ML-r2SCAN meta-GGA predicts that the TcMo/a-HfO2 interface (remark: a learned potential made the glass) has a unrelaxed work of separation of 2.7 J/m². ML-r2SCAN meta-GGA predicts that crystalline La on amorphous ZrO2 with 7 O/nm² between them (remark: a learned potential made the glass) has a unrelaxed work of separation of 4.1 J/m². ML-r2SCAN meta-GGA gives the LuGa/a-HfSiO4 interface (remark: a learned potential made the glass) a unrelaxed work of separation of 2.4 J/m². ML-r2SCAN meta-GGA predicts that crystalline MoAlN2 on amorphous HfO2 with 4.5 O/nm² between them (remark: a learned potential made the glass) has a unrelaxed work of separation of 4.6 J/m². ML-r2SCAN meta-GGA gives the crystalline ScZr/a-ZrO2 interface, with 2 interfacial O atoms per nm² (remark: a learned potential made the glass) a unrelaxed work of separation of 4.7 J/m². ML-r2SCAN meta-GGA gives the Tl3Ni/a-ZrO2 interface, with 4.5 interfacial O atoms per nm² (remark: a learned potential made the glass) a unrelaxed work of separation of 1.9 J/m². ML-r2SCAN meta-GGA gives the CdSn/a-SiO2 interface (remark: a learned potential made the glass) a unrelaxed work of separation of 0.1 J/m². ML-r2SCAN meta-GGA predicts that the crystalline LuW/a-HfSiO4 interface (remark: a learned potential made the glass) has a unrelaxed work of separation of 3.2 J/m².